# A fitted model's guesses for known or invented materials (not calculations)

- KCaWReO8 (P2/c), (12-3) surface: ML-PBEsol surface energy 0.3 J/m2
- Al3CoO6 (R3): ML-HSE06, on the structure from r2SCAN+U electronic permittivity 3.8
- GeIr2Br2Cl6 (Cm): ML-r2SCAN hole mass 2.9 m_e
- MgCu5IrO6 (R-3m), (0001) surface: ML-r2SCAN work function 5.2 eV
- Ta2In2Ga3Mo14 (P-62m), (20-21) surface: ML-r2SCAN surface energy 2.4 J/m2
- Hf3Ni12Fe (P-6m2): ML-r2SCAN shear modulus 91 GPa
- BaO (P63/mmc), I_i center: an ML model of the study of a defect (r2SCAN, against HSE06's band edges) (remark: further charges may be stable) defect's formation energy in mid-gap, under the growth that favours it 5.6 eV
- LaNi2Si3 (I4/mmm): ML-r2SCAN energy of formation -0.7 eV/atom
- Ta4VC5 (I4/m): ML-r2SCAN estimated band gap 0.0 eV
- rhombohedral InF3 (01-12) on hexagonal ZnS (0001)A [4H polytype]: ML-r2SCAN+rVV10 (remark: this method failed a lab check) work of separation 1.1 J/m²
- Pd(Mo) alloy at 550 K: ML-r2SCAN free energy of segregation to grain boundaries -0.2 eV
- Pbam Ru5Si3(110) on Pna21 ZnSiN2(100): ML-r2SCAN+rVV10 with HSE06 band edges (remark: this method failed a lab check) electron barrier 2.5 eV
- Nb6Ga3N2 (P63/mcm), V_Ga^{0} center, Ga-rich conditions: ML-r2SCAN defect formation energy 2.5 eV
- Ti (P63/mmc), dilute Mo solute: ML-r2SCAN heat of solution from its element 0.6 eV
- crystalline HfWC2 on amorphous ZrO2: ML-r2SCAN (remark: a learned potential made the glass; this method failed a lab check) effective work function 3.9 eV
- Y2MnTiO6 (P21/c): ML-r2SCAN+U and HSE06 static permittivity 28
- Cd3Ge6O9N4 (P3): ML-r2SCAN static permittivity 8
- P4/nmm Bi2OS2(001) on P-43m Cu3TaSe4(100): ML-r2SCAN+rVV10 with HSE06 band edges valence offset (film less substrate) -0.2 eV
- Ba3PN (Pm-3m): ML-r2SCAN and r2SCAN+rVV10 electronic permittivity 9
- LaRhPtGe2 (P4/nmm): ML-r2SCAN plasma frequency 3.9 eV
- Mg3Be4Se7 (P21): ML-r2SCAN electronic permittivity by r2SCAN 5.0
- LiFe(SO4)F (P21/c): ML-r2SCAN+U and HSE06 static permittivity 7
- fcc Ag (100) on a palmierite-type Sr3V2O8 (0001) substrate: ML-r2SCAN+rVV10 with HSE06 band edges (remark: this method failed a lab check) electron barrier 2.2 eV
- junction between AlxGa1−xSb (x = 0.25) and AlSb, pseudomorphic on GaSb(110): ML-HSE06 + spin-orbit coupling (remark: this method failed a lab check) hole barrier from the first layer into the second 0.3 eV